Crystal; Space group; System; Method; Remark; Result
LaAl0.75Y0.25O3/LaAlO3 on NaNb0.75Sb0.25O3(001); -; -; an ML model of a dielectric-dependent hybrid + spin-orbit coupling; this method failed a lab check; conduction band offset Ec(second layer) − Ec(first layer) -0.74 eV
Zn3InErO6 (zinc indium erbium oxide); R3m; Si_Er, under the most favorable growth conditions for the defect; ML-r2SCAN with HSE06 band edges; further charges may be stable; formation energy ΔEf with the Fermi level at the center of the bandgap 0.66 eV
Bi4(P2Se6)3; P-1; N_Se, under the most favorable growth conditions for the defect; ML-r2SCAN+rVV10 with HSE06 band edges; further charges may be stable; formation energy ΔEf with the Fermi level at the center of the bandgap 1.86 eV
Li4Mg2ZrCl11; Imma; -; ML-r2SCAN+rVV10; -; electron effective mass m* 6.6 mₑ
intermetallic Y3Mn7Pt2; R-3m; -; ML-r2SCAN; -; estimated electronic band gap 0.00 eV
Rb2KTlCl4; P2/m; (001) surface, from the bulk band edges; ML-r2SCAN+rVV10; -; VBM depth below vacuum 5.46 eV
CaSn(InO3)2; R-3; -; ML-r2SCAN; without LO-TO splitting; highest-frequency Γ mode without LO–TO splitting 606 cm^-1
BiSbH2S4O12; Cmc21; -; ML-r2SCAN+rVV10; -; rigidity modulus 15.9 GPa
R-3m NaTlO2 (10-14)/P63mc ZnO (11-20) heterostructure, coincidence cell 3; -; -; ML-r2SCAN+rVV10 with HSE06 band edges; -; valence band offset Ev(film) − Ev(substrate) -0.44 eV
Ga0.07Ge0.09Se0.07S0.77 glass; -; -; ML-HSE06; a learned potential made the glass; estimated bandgap energy with band tails omitted 2.62 eV
a-SiO2/(B,Tl)Ox/a-HfO2 (interlayer with B:Tl = 50:50 and 3.6×10¹⁴ cations cm⁻²); -; -; ML-r2SCAN; "a learned potential made the glass; this method failed a lab check; the HfO2 is largely crystalline"; ΔVth -0.925 V
LuAlTe3; Pnma; -; ML-DD-r2SCANH with spin-orbit coupling; -; estimated electronic band gap 1.93 eV